{"compound": "Ni4Cu4NbCaBa3", "space_group": "Cmcm, #63", "method": "ML-r2SCAN meta-GGA", "bare Drude plasma energy [eV]": 2.31}